The following values are all machine-learning estimates of the named functional's results, rather than calculations or measurements. Some random noise has been added.

We report the ML-estimated r2SCAN+rVV10 interfacial work of separation for the Os(0001)/rutile-type TiO2(100) junction incorporating S at a coverage of 0.80 ML (remark: this method failed a lab check: a work of adhesion's change between two substrates) as 0.5 J/m2.
For bixbyite-type In2O3(110) coated with Bi(0001), with 9.0 atoms/nm² of Cr at the boundary (remark: this method failed a lab check: a work of adhesion's change between two substrates), ML-estimated r2SCAN+rVV10 gives the relaxed separation energy per unit area as 1.6 J/m².
Our ML-estimated r2SCAN estimate of the work of separation for a layer of Sn(100) on a substrate of B-ended aluminium diboride-type ZrB2(0001) with F at a coverage of 3/4 ML sandwiched between them (remark: not checked against measurements) is about 0.9 J/m².
For a system consisting of an interface holding C at a coverage of 0.38 ML between Au(001) and ReB2(10-10) (rhenium diboride structure) (remark: this method has passed no lab check, and failed one on pairs that react), the ML-estimated r2SCAN+rVV10 interfacial work of separation (both surfaces relaxed, impurity retained by the one that binds it more strongly) is about 2.7 J/m².
Within ML-estimated r2SCAN+rVV10, the relaxed work of separation for Ti-ended Ti2AlN(0001) (211 MAX structure) coated with Ir(111), with 1.3e15 O atoms per square centimetre at the boundary (remark: this method has passed no lab check, and failed one on pairs that react) comes to 0.65 J/m².
The ML-estimated r2SCAN work of separation (relaxed separated slabs minus the joined interface, per unit area, with the impurity on its preferred side) for In(101) deposited over Al at 13.5 atoms per nm² on B-ended TaB2(0001) (aluminium diboride structure) (remark: not checked against measurements) is 0.9 J/m².
When the Ru(0001)/Ga-ended Ti2GaC(0001) (211 MAX structure) stack with C impurities at 8.8e14 cm⁻² between the layers (remark: not checked against measurements) is treated with ML-estimated r2SCAN, the interfacial work of separation is 2.7 J/m2.
The entry for Ag(001) on Sr-ended orthorhombic perovskite-type SrHfO3(010) with a sheet density of 6.0e14 B atoms per cm² trapped beneath the film (remark: not checked against measurements) records the ML-estimated r2SCAN relaxed separation work (lower of the values for leaving the impurity on the film or on the substrate) as 1.6 J/m2.
ML-estimated r2SCAN puts the work of separation for the Au(001)/rutile-type OsO2(110) interface with 7.5 atoms of S per square nanometre (remark: not checked against measurements) at about 0.5 J/m2.
We consider the Ru(0001)/baddeleyite-type ZrO2(-111) stack with O at 6.8 atoms per nm² between the layers (remark: not checked against measurements), for which the ML-estimated r2SCAN relaxed separation work (lower of the values for leaving the impurity on the film or on the substrate) is 1.05 J/m².
[ML-estimated r2SCAN+rVV10] The work of separation for the Ir(001)-on-rock salt-type NaF(001) interface carrying O at 0.15 monolayer coverage (remark: this method failed a lab check: a work of adhesion's change between two substrates) is about 0.41 J/m².
The ML-estimated r2SCAN+rVV10 data give the relaxed separation work (lower of the values for leaving the impurity on the film or on the substrate) for the interface between AgMg(110) and CuAl2-type W2B(101) containing 0.94 ML of B (remark: this method has passed no lab check, and failed one on pairs that react) as about 2.22 J/m².
Within the ML-estimated r2SCAN approximation, the relaxed work of separation (impurity left on the energetically preferred surface) for a film of Ir(001) on zircon-type ZrSiO4(100) with Mn at 6.7 atoms per nm² at the interface (remark: not checked against measurements) takes the value 1.2 J/m2.
